Estimates, from a fitted model

ML-estimated modulus of rigidity [gigapascals]
H2Mg2GeO5 (Imm2) | 38.1
F3Al2 | 26.2
Ge0.8Sn0.2S | 20.0